Machine-learning estimates, not calculations

Pnnm CaCl2(010) on I4/mmm Ba2PbO4(001) by ML-estimated r2SCAN+rVV10 => interfacial work of separation 0.41 J m⁻²